# ML estimates for possibly hypothetical materials (not first-principles results)

We ran ML-r²SCAN on a film of Hf3Tl on HfO2 (remark: a learned potential made the glass) and found that its work of separation W_sep without relaxation is 2.8 J/m^2. When the (100) Cu15Se8 surface (Pmn2_1) is calculated with an ML model of the study of adsorption in HSE06 (starting from r²SCAN+rVV10's structures), the ΔE_S* (HSE06) is 0.1 eV. When a neutral vacant O site in alpha-lead tetragermanate (μ_O at the O-rich limit) is calculated with ML-r²SCAN, the defect formation energy is 3.4 eV. We ran ML-r²SCAN+rVV10 on La5GaTe8 (I-4) and found that its rigidity modulus is 26 GPa. When the (11-1) BaOH·4H2O surface (P2_1/c) (from the bulk band edges) is calculated with ML-r²SCAN+rVV10, the ionization potential is 5.7 eV. We ran an ML model of a dielectric-dependent hybrid + SOC on the β-Al0.25In0.5Ga1.25O3/β-Ga2O3 interface on a (001) β-Al0.75In0.5Ga0.75O3 substrate (remark: this method failed a lab check) and found that its CBO (β-Ga2O3 relative to β-Al0.25In0.5Ga1.25O3) is 0.1 eV. We ran ML-r²SCAN+U on Mg3CoO4 (P2/c) (at 300 K) and found that its κL (isotopically pure) is 20 W m⁻¹ K⁻¹. We ran ML-HSE06 on Ce2Te7O17Br2 (I4/m) and found that its electronic dielectric constant is 4.9. When the (11-20) LaSi3As5 surface (R3m) is calculated with ML-r²SCAN+rVV10, the surface energy γ is 0.7 J/m^2. We ran ML-r²SCAN on In4Ga7Ge2Bi2 (P-3m1) and found that its intraband plasma frequency is 5.1 eV. We ran an ML model of a dielectric-dependent hybrid + SOC on the KNbO3/BaSnxGe1−xO3 (x = 0.25) interface on a (001) NaTaO3 substrate (remark: this method failed a lab check) and found that its VBO (KNbO3 relative to BaSn0.25Ge0.75O3) is -0.2 eV. We ran an ML model of the study of adsorption in HSE06+D4 (starting from r²SCAN's structures) on the (111) Ni2Rh3Bi2 surface (I2_13) and found that its E_ads(H) from HSE06+D4 is -0.8 eV. When Ti2Bi2Te4PdRh (R-3) is calculated with ML-r²SCAN (remark: without LO-TO splitting), the highest-frequency Γ mode without LO–TO splitting is 242 cm-1. When the Pa-3 RuTe2 (111)/R-3c Ti2O3 (0001) interface is calculated with ML-r²SCAN+rVV10 (remark: this method failed a lab check), the interfacial work of separation is 1.9 J/m^2. When Ti3Pd3As4 (I-43d) is calculated with ML-r²SCAN (remark: without LO-TO splitting), the highest-frequency Γ mode without LO–TO splitting is 275 cm-1. We ran ML-r²SCAN on the (010) Zr2VZn3 surface (Cmcm) and found that its surface energy γ is 1.8 J/m^2. We ran ML-r²SCAN on Ti5Te4 on AlN(0001) and found that its energy per unit interface area is 1.7 J/m^2. We ran ML-r²SCAN+rVV10 on a-Cu–Ge–Te–S (9 at.% Cu, 50 at.% Ge, 17 at.% Te and 24 at.% S) (remark: a learned potential made the glass) and found that its E_form is 0.0 eV per atom. When LiB12 (Fm-3m) is calculated with ML-r²SCAN, the bulk modulus B is 184 GPa. We ran ML-r²SCAN on Y5W2O12 (C2/m) and found that its hole effective mass mh* is 9 m_e. When a film of crystalline WAlC2 on Al2O3, with 4.5 O/nm² at the interface is calculated with ML-r²SCAN (remark: a learned potential made the glass; this method failed a lab check), the Φm,eff is 4.1 eV. When a vacant Y site in GaYF6 (R-3) is calculated with ML-r²SCAN with HSE06 band edges (remark: further charges may be stable), the (0/-1) defect level above the top of the valence band is 2.8 eV. We ran ML-r²SCAN on the (120) ordered MgTe0.2S0.8 surface (I-4) and found that its ionization potential is 6.2 eV. We ran ML-r²SCAN with HSE06 band edges on AlN (0001) contacted by PtSn (remark: this method failed a lab check) and found that its Schottky barrier height for electrons is 2.9 eV. When the Co2Si-type Ni2Si (210)/TiN (001) interface is calculated with ML-r²SCAN+rVV10 (remark: this method failed a lab check), the interfacial work of separation is 2.0 J/m^2. We ran ML-r²SCAN+rVV10 on ZrSnBi (P4/nmm) and found that its intraband plasma frequency is 4.2 eV. We ran ML-r²SCAN on La2Y4Sc3As9 (Cmme) and found that its bulk modulus B is 80 GPa. When Si (111) contacted by ErS is calculated with ML-r²SCAN with HSE06 band edges (remark: this method failed a lab check; 4f levels left out), the Schottky barrier height for electrons is 0.5 eV. We ran ML-r²SCAN on amorphous SiO2/HfO2 with an oxide layer of 75% Sc and 25% Ce (remark: a learned potential made the glass; this method failed a lab check; the HfO2 is largely crystalline) and found that its ΔVth is -0.30 V. When YbMgAu (Pnma) is calculated with ML-r²SCAN, the intrinsic resistivity at 300 K is 17 uOhm cm. When the Tl (0001)–ZrS3 monolayer interface is calculated with ML-r²SCAN+rVV10, the ideal work of separation (unrelaxed) is 0.5 J/m^2. We ran ML-HSE06 on ordered La4Si0.5Ge0.5P2Se (P2/m) and found that its predicted band-gap energy is 0.0 eV.